Within ML-r²SCAN, Y2HfRh3 in P-3m1 is found to have a free-carrier plasma frequency of 4.79 eV.
Within ML-r²SCAN, Pt3Au in Imm2 is found to have a free-carrier plasma frequency of 6.26 eV.
Sr2AuGa in P21/m was studied in ML-r²SCAN, where its free-carrier plasma frequency equals 2.84 eV.
Within ML-r²SCAN, Sr3Pd2Al9 in Immm is found to have a free-carrier plasma frequency of 3.50 eV.
Within ML-r²SCAN, K3Nb8O10F4 in P4mm is found to have a free-carrier plasma frequency of 1.99 eV.
Hf3Zr5In3Ga3Pd in P4mm was studied in ML-r²SCAN, where its free-carrier plasma frequency equals 3.29 eV.
Within ML-r²SCAN, CaYAl8Rh2 in R3m is found to have a free-carrier plasma frequency of 3.18 eV.
Mg8PN4 in C2/m was studied in ML-r²SCAN+rVV10, where its free-carrier plasma frequency equals 1.77 eV.
Within ML-r²SCAN, TaNi2Au in Amm2 is found to have a free-carrier plasma frequency of 3.03 eV.
Within ML-r²SCAN, Ba3Zn11 in Immm is found to have an unscreened plasma frequency ωp from the r²SCAN functional of 3.63 eV.
Within ML-r²SCAN, La2Au3Si3 in Pmmn is found to have a free-carrier plasma frequency of 3.19 eV.
Within ML-r²SCAN, Sc12Nb4Ga3Ge9Rh4 in Cm is found to have a free-carrier plasma frequency of 1.76 eV.
Within ML-r²SCAN, BaCu5P2 in Immm is found to have a free-carrier plasma frequency of 4.04 eV.
Within ML-r²SCAN, from the Fermi surface, BaSnNbO6 in P312 is found to have a mean plasma energy ħω_p of 0.81 eV.
Within ML-r²SCAN, Dy7AlCr5Sb7Mo7 in C2/m is found to have a free-carrier plasma frequency of 1.47 eV.
CaAu4Si2 in Cmmm was studied in ML-r²SCAN, where its free-carrier plasma frequency equals 6.09 eV.